Note: every value here is a machine-learned estimate of the named method's result; none was calculated or measured. Some random noise has been added.

If you need the interfacial work of separation (both surfaces relaxed, impurity retained by the one that binds it more strongly) for potassium(110) bonded to calcium hexaboride-structured lanthanum hexaboride (111) with 5.00 ML of B in between (remark: not checked against measurements), estimated r2SCAN meta-GGA gives 1.49 J m-2.
Applied to a substitutional Al atom sitting between the PtIn2 (relaxed from COD 9009697) film and the germanium(100) surface (remark: an idealized interface), estimated r2SCAN meta-GGA gives the interface segregation energy as about -0.8 eV.
We consider the Ni interstitial at the silicon(111) face beneath a layer of lithium (bcc) (remark: an idealized interface), for which the estimated r2SCAN meta-GGA segregation energy (negative when the best interface site is more stable than a site inside the semiconductor) is -0.9 eV.
If estimated r2SCAN meta-GGA is used for an interface between amorphous gallium oxide and silicon(100) containing the Mn interstitial (remark: an idealized interface; a learned potential made the glass), the resulting segregation energy (minimum dopant energy over interface sites minus its energy within the semiconductor) is -0.15 eV.
Evaluating the stepwise interstitial binding energy for one Ta atom in an interstitial position bound to a single SbV defect in diamond-cubic Ge (Fd$\bar{3}$m, No. 227) (remark: all defects neutral) with estimated HSE06 hybrid DFT gives 2.7 eV.
The relaxed adhesion energy (work per area to split the interface, minimized over which surface keeps the impurity) for the gold(111)/α-MoB-structured molybdenum monoboride (112) junction incorporating C at 11.3 atoms per nm² (remark: not checked against measurements), according to estimated r2SCAN meta-GGA, is 0.60 J m-2.
